Estimates for ideal, clean interfaces

## Pa-3 PdAs2(110) on Pnnm CuSe2(010)
estimated r2SCAN+rVV10 results
work of separation: 0.74 J/m²